Surrogate-model predictions for real and hypothetical materials (not calculations):

With ML-r²SCAN, we obtain for ScInAl2S6 (P31) a predicted band-gap energy of 2.45 eV. Calculations on Mg3Zn4Al2 (P-3m1) with ML-r²SCAN yield a predicted band-gap energy of 0.00 eV.